Estimated by a model fitted to DFT

compound & theory & remark & W$_{sep}$ [J/m2] \\
\hline
tetragonal RbAlF$_4$(001) with a marcasite-type NiSb$_2$(010) overlayer & ML-estimated r2SCAN+rVV10 & this method failed a lab check: work of separation & 0.15 \\